Nb3Au/a-SiO2 interface | ML-r²SCAN (remark: a learned potential made the glass) | unrelaxed work of separation 1.05 J/m²
Ag2CdSiTeS3 (space group No. 5) | ML-r²SCAN | mean lattice thermal conductivity with one isotope of each element at 300 K by the Boltzmann equation in r2SCAN 0.56 W/(m K)
YAg (space group Pm-3m), neutral Y vacancy, Y-rich | ML-r²SCAN | defect formation energy 1.92 eV
NiLa2WO6 (space group No. 14) | ML-PBEsol+U | electronic permittivity 6.05
amorphous Sn16Se84 | ML-r2SCAN+rVV10 (remark: a learned potential made the glass) | density 4.53 g/cm³
1:2 ordered perovskite Ba3ZnTa2O9 | ML-r2SCAN+U | hole mass 1.86 m_e
ordered AlAs0.5P0.5 (space group No. 1), point defect V(P) | ML-r2SCAN with HSE06 band edges (remark: further charges may be stable) | transition level above valence band (0/-1) 1.51 eV
HgS/Al0.375Ga0.625As0.75Sb0.25 on AlP(001) | ML-HSE06 + spin-orbit coupling (remark: this method failed a lab check) | electron barrier from the first layer into the second 1.21 eV
SiSbAs (space group No. 55) | ML-r²SCAN | hole mass 0.53 m_e
Sn3O2(TeO3) (space group No. 36), neutral point defect V(O), O-rich | ML-r²SCAN | defect formation energy 3.06 eV
amorphous Co0.78Nb0.15In0.07 alloy | ML-r²SCAN (remark: a learned potential made the glass; the modulus is about 15% above a fully relaxed glass's) | Young's modulus 142 GPa
SiS2 (space group No. 14), point defect S(Si) | ML-HSE (remark: further charges may be stable) | transition level above valence band (0/-1) 2.49 eV
Bi(0001) on TaB(111) (CrB structure) | ML-r2SCAN+rVV10 (remark: this method failed a lab check) | work of separation 1.26 J/m²
P213 RhSi(100) on P-421m BaTe3(100) | ML-r2SCAN+rVV10 with HSE06 band edges (remark: this method failed a lab check) | electron barrier 0.62 eV
La0.5Y0.5ScO3/KTaO3 heterojunction, pseudomorphic on K0.5Ag0.5TaO3(001) | an ML model of a dielectric-dependent hybrid + spin-orbit coupling (remark: this method failed a lab check) | electron barrier from the first layer into the second -2.63 eV
Fm-3m NbN(100) on R-3m Bi2Te3(0001) | ML-r2SCAN+rVV10 with HSE06 band edges (remark: this method failed a lab check) | electron barrier -0.98 eV
C11H7Br2N5O6 (space group No. 2) | ML-HSE | predicted band gap 2.83 eV
a-Mg0.1Ge0.23Te0.49Se0.18 | an ML model of a learned potential | density 4.89 g/cm³
Au9Zr9InGaGe16 (space group Pmmm), (102) surface | ML-r²SCAN | adsorption energy of H2O by r2SCAN -0.90 eV
AgRe2N4 (space group No. 121) | ML-r²SCAN | shear modulus 32.2 GPa
Na3GaO3 (space group P21/c) | ML-HSE | predicted band gap 4.22 eV
Ca2In3Zn (space group No. 156) | ML-r²SCAN | plasma frequency 2.81 eV
ordered LiVSe0.5S1.5 (space group No. 26) | ML-r2SCAN+rVV10 | hole mass 2.88 m_e
film of cubic Ar(111) on cubic CsF(110), lattice match 2 | ML-r2SCAN+rVV10 with HSE06 band edges | valence offset (film less substrate) -4.25 eV